NaH3OSe (space group C2/m) | ML-r²SCAN+rVV10 | effective hole mass 2.87 m₀
CdSb2Se3I2 (space group Pmm2) | ML-r²SCAN+rVV10 | effective hole mass 0.74 m₀
RbCO2N4 (space group C2/c) | ML-r²SCAN | effective hole mass 15.9 m₀
Ru2CuO6 (space group Pbcn) | ML-r²SCAN+U | effective hole mass 3.6 m₀
VPdF6 (space group P-1) | ML-r²SCAN | effective hole mass 5.9 m₀
Ca2AgSbSe4 (space group P2/m) | ML-r²SCAN | effective hole mass 0.53 m₀
K3LaN18 (space group P-1) | ML-r²SCAN | effective hole mass 12.5 m₀
SnTi2MnO8 (space group Cmmm) | ML-r²SCAN+U | effective hole mass 1.79 m₀
Np2LiK3Te6 (space group C2/c) | ML-r²SCAN+rVV10 | effective hole mass 4.3 m₀
NiHgO2 (space group R-3m) | ML-r²SCAN | effective hole mass 1.45 m₀
CuTeH8C12IN (space group P-1) | ML-r²SCAN+rVV10 | effective hole mass 5.1 m₀
ZnRbP3Se9 (space group R32) | ML-r²SCAN | effective hole mass 2.64 m₀
RbNb13O33 (space group C2/m) | ML-r²SCAN | effective hole mass 8.3 m₀
C10H12O4N2 (space group P-1) | ML-r²SCAN+rVV10 | effective hole mass 6.5 m₀
HfCrAgS4 (space group P6_3cm) | ML-r²SCAN | effective hole mass 0.98 m₀
RbCr5S8 (space group C2/m) | ML-r²SCAN | effective hole mass 2.28 m₀
B4GeTe7 (space group P-3m1) | ML-r²SCAN+rVV10 | effective hole mass 0.49 m₀
Cs4Cu2BiMn (space group P6322) | ML-r²SCAN+rVV10 | effective hole mass 3.11 m₀
Cd4TeSe3 (space group R3m) | ML-r²SCAN+rVV10 | effective hole mass 0.60 m₀
MnGeS4 (space group C2/m) | ML-r²SCAN+rVV10 | effective hole mass 0.79 m₀
CuPdAs2O7 (space group C2) | ML-r²SCAN | effective hole mass 7.2 m₀
NiAsSe3 (space group C2/m) | ML-r²SCAN+rVV10 | effective hole mass 1.17 m₀
Sn2ZnMgAs4 (space group Cmc2_1) | ML-r²SCAN+rVV10 | effective hole mass 0.46 m₀
VRu2N12O36 (space group P63) | ML-r²SCAN+U | effective hole mass 19.3 m₀
Ba5In2Se8 (space group Fmm2) | ML-r²SCAN | effective hole mass 1.94 m₀
Ag2PdBr8 (space group C2/m) | ML-r²SCAN+rVV10 | effective hole mass 1.96 m₀
BeAg2SiTe4 (space group I-42m) | ML-HSE06 with spin-orbit coupling where it matters, averaged at 300 K, over all directions | avg. mh* at the HSE06 level 0.37 m₀
TiLaO2N2 (space group P2) | ML-r²SCAN+rVV10 | effective hole mass 2.18 m₀
Ba3MnAg2Ge5Te5 (space group I-42m) | ML-r²SCAN+rVV10 | effective hole mass 0.57 m₀
Ca6AsSb2N (space group P21/c) | ML-r²SCAN | effective hole mass 0.57 m₀
CdTl2Be3CaTe6 (space group P2_1/m) | ML-r²SCAN, without spin-orbit coupling, averaged at 300 K, over all directions | average hole effective mass 0.48 m₀
RbK3N4O12 (space group R32) | ML-r²SCAN | effective hole mass 22.3 m₀